- PuCl (space group R3m): ML-hybrid DFT (HSE06) predicted band-gap energy 0.00 eV